Within ML-HSE06 hybrid DFT, the (101) facet of CaLaAl₃O₇ [P2₁] (from the bulk band edges) is found to have an ionization energy of 7.5 eV.
Within ML-PBEsol + SOC, Ca₂Yb₂Cu₇Rh [F222] is found to have an electrical resistivity at 300 K of 19 micro-ohm cm.
LiYGaPN₄ [I4̄] was studied in ML-r2SCAN meta-GGA, where its high-frequency dielectric constant equals 5.3.
V_{Cd}× in ordered Mg₀.₂₅Cd₀.₇₅S [P4̄3m] (under cadmium-rich conditions) was studied in ML-r2SCAN+rVV10, where its E_f equals 4.6 eV.
Within ML-RPBE, the (012) facet of Y₂Mg₃Ni₈Ag₂Pd₁₆ [Pmmn] is found to have a H adsorption energy (RPBE) of -0.5 eV.
Within ML-r2SCAN+rVV10, Pd (111) bonded to Ti₂N (111) (remark: this method failed a lab check) is found to have a W_sep of 4.0 J/m^2.
Within ML-r2SCAN with HSE06 band edges, N_{O} in SrAl₂ThO₆ [Cmcm] (remark: further charges may be stable) is found to have a (-/0) thermodynamic transition level above the valence band edge of 2.1 eV.
Within ML-r2SCAN+rVV10, GaAlSe₂S [P3̄m1] is found to have a formation energy per atom of -0.9 eV per atom.
Within ML-r2SCAN+rVV10, H₄₂B₂₃Si₁₈N₁₇ glass (ρ = 2.376 g/cm³) (remark: a learned potential made the glass) is found to have a formation energy relative to the pure elements of -0.2 eV per atom.
Within ML-r2SCAN meta-GGA, non-crystalline Fe₄₃Co₃₅P₁₃C₉ (at.%) (remark: a learned potential made the glass) is found to have a mass density of 7.5 g/cm³.
Within ML-DD-RSH-CAM, Sn_{Ga} in AgGaSiS₄ [I4̄] (remark: further charges may be stable) is found to have a (0/+) thermodynamic transition level above the valence band edge of 2.6 eV.
MgV₂GeBi₂Se₈ [P2₁] was studied in ML-r2SCAN and r2SCAN+rVV10, where its static ε_r equals 20.
Within ML-r2SCAN+rVV10, NbNOF₆ [I2₁3] is found to have a compression modulus of 21 GPa.
Within ML-r2SCAN+rVV10 with HSE06 band edges, In (101) bonded to SnO₂ (100) is found to have an electron barrier height of -0.7 eV.
Within ML-r2SCAN+rVV10 with HSE06 band edges, Cu (111)/1L SnSe (remark: this method failed a lab check) is found to have an electron barrier height of 0.7 eV.
Within ML-r2SCAN+rVV10, hexagonal MoS₂ (0001) on a cubic TiN (100) substrate (remark: this method failed a lab check) is found to have a W_sep of 0.8 J/m^2.